# Approximate values from a learned model for materials that may not exist (not calculations)

Compound  Symmetry  Case  Functional  Remark  Result
SrVNiAs2  I-4m2  arsenic–nickel anti-site defect pair, charge: 0  ML-DFT (r2SCAN)  -  antisite pair formation energy (nearby sites) 2.8 eV
ZrTa4H2S  P4/nmm  -  ML-hybrid DFT (HSE06)  -  predicted energy band gap 0.0 eV
CoAs2O4  P21/c  -  ML-hybrid DFT (HSE06)  -  ε_∞ 3.7
Tl2NpO6  Pbcn  Pb on Tl's site  ML-hybrid DFT (HSE06)  further charges may be stable  (+1/0) CTL above the VBM 1.9 eV
SOF2  Pmn21  (110) surface, from the bulk band edges  ML-r²SCAN+rVV10  -  VBM depth below vacuum 8.4 eV
(HfO2)0.818(Al2O3)0.105(MgO)0.077 glass  -  -  ML-DFT (r2SCAN)  a learned potential made the glass  ε(0) 17
Al2Ge2O7  C2/m  (110) surface, from the bulk band edges  ML-hybrid DFT (HSE06)  -  VBM depth below vacuum 9.2 eV
In0.5625Al0.0625Ga0.375P/Zn0.875Cd0.125S0.0625Se0.9375 heterostructure, (001) orientation, at the in-plane lattice constant of In0.1875Al0.8125P  -  -  ML-HSE06+SOC  this method failed a lab check  ΔE_c (second layer relative to the first layer) -0.2 eV
Mn6Rh6OsNi (001) surface  C2/m  -  ML-DFT (r2SCAN)  -  surface energy 2.3 J m⁻²
LaScO3(001)–Rh(001) interface  -  -  ML-r²SCAN+rVV10 with HSE06 band edges  -  Schottky barrier height for electrons 2.7 eV
Ho(NO3)3  P21/c  -  ML-r²SCAN+rVV10  -  enthalpy of formation -1.1 eV per atom
Cs3AgS2  R-3c  -  ML-r²SCAN+rVV10  -  enthalpy of formation -1.1 eV per atom
SrTiO3/YSc0.75In0.25O3 heterostructure, (001) orientation, at the in-plane lattice constant of BiScO3  -  -  an ML model of a dielectric-dependent hybrid+SOC  this method failed a lab check  ΔE_v (first layer relative to the second layer) 0.5 eV
LaAl3Te6  P21/c  at 300 K  ML-DFT (r2SCAN)  -  lattice thermal conductivity without isotope scattering 0.7 W/(m·K)
Ba2Li2Ta2Te11Se  C2  -  ML-r²SCAN+rVV10  -  incompressibility 23 GPa
Ca3CrW2Cl6F6  P63/m  -  ML-hybrid DFT (HSE06)  -  predicted energy band gap 2.7 eV